Machine-learning estimates, not calculations

cubic GaAs, B at the Ga position paired with a N interstitial; ML-predicted HSE06; pair binding energy (Fermi energy at the conduction band edge, energy cost of separating the pair) 0.72 eV
zinc-blende AlAs in F-43m, Cu on Al's site next to Nb on Al's site; estimated HSE06; pair binding energy (Cu$_\text{Al}^{-}$ + Nb$_\text{Al}^{+}$ -> (Cu$_\text{Al}$-Nb$_\text{Al}$)$^{0}$, energy cost of separating the pair) 1.04 eV
sinoite (Si$_{2}$N$_{2}$O), Ga at the O position paired with an O monovacancy; ML-predicted HSE06; pair binding energy (Ga$_\text{O}^{+}$ + V$_\text{O}^{0}$ -> (Ga$_\text{O}$-V$_\text{O}$)$^{+}$, energy cost of separating the pair) 0.91 eV
alpha-Al$_{2}$O$_{3}$ in R$\bar{3}$c, C at the O position paired with a Cu interstitial; ML-HSE06; pair binding energy (neutral defects, energy cost of separating the pair) 5.65 eV